Estimated by a model fitted to DFT

surrogate hybrid DFT (HSE06) gives the complex formed by aluminum substituting for zinc and antimony substituting for zinc in zinc blende ZnSe [F$\bar{4}$3m] a binding energy (positive if they attract) (Fermi level at the conduction band's bottom) of 0.56 eV. ML-predicted hybrid DFT (HSE06) gives interstitial Cu next to interstitial N in monoclinic HfO2 [P21/c] a binding energy (positive if they attract) (Cu_i(+1) + N_i(0) → Cu_i–N_i(+1)) of 0.82 eV. estimated hybrid DFT (HSE06) predicts that the complex formed by vanadium substituting for carbon and vanadium substituting for silicon in 4H-silicon carbide [P6$_3$mc] has a binding energy (positive if they attract) (Fermi level at the conduction band's bottom) of 0.6 eV. ML-estimated hybrid DFT (HSE06) predicts that the complex formed by fluorine substituting for oxygen and chlorine in an interstitial position in monoclinic gallium(III) oxide has a binding energy (positive if they attract) (F_O(+1) + Cl_i(+1) → F_O–Cl_i(+2)) of -0.19 eV. surrogate hybrid DFT (HSE06) gives the complex formed by lanthanum substituting for yttrium and hydrogen in an interstitial position in cubic yttria [Ia$\bar{3}$] a binding energy (positive if they attract) (La_Y(0) + H_i(-1) → La_Y–H_i(-1)) of 0.08 eV. ML-predicted hybrid DFT (HSE06) gives the complex formed by iron substituting for indium and tin substituting for indium in CuAu-I ordered In$_{0.5}$Ga$_{0.5}$As [P$\bar{4}$m2] (an ordered alloy) a binding energy (positive if they attract) (Fe_In(-1) + Sn_In(+1) → Fe_In–Sn_In(0)) of 0.25 eV. ML-predicted hybrid DFT (HSE06) predicts that the complex formed by lanthanum substituting for zinc and magnesium substituting for zinc in wurtzite zinc(II) oxide [P6$_3$mc] has a binding energy (positive if they attract) (between neutral defects) of 0.02 eV. estimated hybrid DFT (HSE06) predicts that the complex formed by indium substituting for germanium and selenium substituting for oxygen in argutite (germania) has a binding energy (positive if they attract) (between neutral defects) of 1.24 eV. ML-hybrid DFT (HSE06) gives the complex formed by carbon substituting for oxygen and lithium in an interstitial position in monoclinic zirconium dioxide a binding energy (positive if they attract) (C_O(-2) + Li_i(+1) → C_O–Li_i(-1)) of 0.75 eV. surrogate hybrid DFT (HSE06) predicts that the complex formed by germanium substituting for hafnium and silicon substituting for hafnium in ordered Hf$_{0.5}$Zr$_{0.5}$O$_2$ [Pc] (an ordered alloy) has a binding energy (positive if they attract) (Ge_Hf(+1) + Si_Hf(+1) → Ge_Hf–Si_Hf(+2)) of 0.41 eV. ML-hybrid DFT (HSE06) predicts that the complex formed by carbon substituting for boron and fluorine in an interstitial position in h-boron nitride [P6$_3$/mmc] has a binding energy (positive if they attract) (between neutral defects) of 4.46 eV. ML-hybrid DFT (HSE06) predicts that the complex formed by tin substituting for magnesium and cobalt in an interstitial position in rock salt magnesia has a binding energy (positive if they attract) (Sn_Mg(0) + Co_i(+1) → Sn_Mg–Co_i(+1)) of 0.5 eV. surrogate hybrid DFT (HSE06) gives the complex formed by rhenium substituting for indium and silicon substituting for indium in bixbyite indium(III) oxide a binding energy (positive if they attract) (between neutral defects) of 0.05 eV. estimated hybrid DFT (HSE06) gives Ag on C's site next to P on C's site in C [Fd-3m] a binding energy (positive if they attract) (Ag_C(-1) + P_C(+1) → Ag_C–P_C(0)) of 2.27 eV. ML-hybrid DFT (HSE06) predicts that the complex formed by carbon in an interstitial position and cobalt in an interstitial position in wurtzite gallium(III) nitride [P6$_3$mc] has a binding energy (positive if they attract) (C_i(0) + Co_i(+1) → C_i–Co_i(+1)) of 1.09 eV. surrogate hybrid DFT (HSE06) predicts that the complex formed by magnesium substituting for germanium and fluorine in an interstitial position in zinc blende Si$_{0.5}$Ge$_{0.5}$ (an ordered alloy) has a binding energy (positive if they attract) (Mg_Ge(-2) + F_i(+1) → Mg_Ge–F_i(-1)) of 1.49 eV. estimated hybrid DFT (HSE06) predicts that S on O's site next to a vacancy of O in cubic Sc2O3 [Ia-3] has a binding energy (positive if they attract) (S_O(+4) + v_O(+2) → S_O–v_O(+6)) of -1.52 eV. estimated hybrid DFT (HSE06) gives the complex formed by calcium substituting for tin and gallium substituting for tin in rutile stannic oxide [P4$_2$/mnm] a binding energy (positive if they attract) (between neutral defects) of 1.13 eV. estimated hybrid DFT (HSE06) gives the complex formed by sulfur substituting for arsenic and the gallium self-interstitial in zinc blende gallium(III) arsenide [F$\bar{4}$3m] a binding energy (positive if they attract) (Fermi level at the conduction band's bottom) of 0.53 eV. surrogate hybrid DFT (HSE06) gives the complex formed by substitutional palladium and oxygen in an interstitial position in diamond cubic silicon a binding energy (positive if they attract) (Fermi level at the conduction band's bottom) of 0.48 eV. estimated hybrid DFT (HSE06) predicts that the complex formed by an oxygen vacancy defect and fluorine in an interstitial position in α-quartz silicon dioxide has a binding energy (positive if they attract) (v_O(+2) + F_i(-1) → v_O–F_i(+1)) of 4.79 eV. surrogate hybrid DFT (HSE06) predicts that the complex formed by phosphorus substituting for nitrogen and titanium substituting for silicon in disilicon dinitride oxide (Si$_2$N$_2$O) [Cmc2$_1$] has a binding energy (positive if they attract) (P_N(0) + Ti_Si(-2) → P_N–Ti_Si(-2)) of 0.66 eV. ML-hybrid DFT (HSE06) gives Zn on Cu's site next to a vacancy of O in Cu2O [Pn-3m] a binding energy (positive if they attract) (Fermi level at the valence band's top) of 0.21 eV. ML-hybrid DFT (HSE06) predicts that the complex formed by substitutional bismuth and substitutional zinc in diamond-cubic germanium [Fd$\bar{3}$m] has a binding energy (positive if they attract) (Bi_Ge(+1) + Zn_Ge(-2) → Bi_Ge–Zn_Ge(-1)) of 0.8 eV. estimated hybrid DFT (HSE06) predicts that the complex formed by niobium substituting for lanthanum and antimony substituting for lanthanum in rhombohedral LAO has a binding energy (positive if they attract) (between neutral defects) of 0.37 eV. ML-estimated hybrid DFT (HSE06) predicts that the complex formed by magnesium substituting for molybdenum and a molybdenum vacancy defect in molybdenite (molybdenum disulphide) [P6$_3$/mmc] has a binding energy (positive if they attract) (Mg_Mo(-2) + v_Mo(-1) → Mg_Mo–v_Mo(-3)) of 0.74 eV. ML-hybrid DFT (HSE06) predicts that the complex formed by molybdenum substituting for tungsten and nickel in an interstitial position in 2H-tungsten disulphide [P6$_3$/mmc] has a binding energy (positive if they attract) (Mo_W(0) + Ni_i(+1) → Mo_W–Ni_i(+1)) of -0.08 eV. ML-estimated hybrid DFT (HSE06) predicts that the complex formed by iron substituting for silicon and zinc substituting for hafnium in hafnium orthosilicate (HfSiO$_4$) [I4$_1$/amd] has a binding energy (positive if they attract) (Fe_Si(+1) + Zn_Hf(0) → Fe_Si–Zn_Hf(+1)) of 0.97 eV. ML-predicted hybrid DFT (HSE06) gives the complex formed by aluminum substituting for silicon and lithium in an interstitial position in β-silicon nitride [P6$_3$/m] a binding energy (positive if they attract) (Al_Si(-1) + Li_i(+1) → Al_Si–Li_i(0)) of 0.77 eV. surrogate hybrid DFT (HSE06) gives Hf on Zn's site next to Y on Zn's site in ZnTe [F-43m] a binding energy (positive if they attract) (Hf_Zn(0) + Y_Zn(+1) → Hf_Zn–Y_Zn(+1)) of 0.23 eV. estimated hybrid DFT (HSE06) predicts that the complex formed by barium substituting for zinc and nitrogen in an interstitial position in cubic zinc sulphide has a binding energy (positive if they attract) (Fermi level at the conduction band's bottom) of 0.24 eV. ML-estimated hybrid DFT (HSE06) predicts that the complex formed by strontium substituting for zirconium and a silicon vacancy defect in zircon-type ZrSiO$_4$ has a binding energy (positive if they attract) (Fermi level at mid-gap) of -0.7 eV.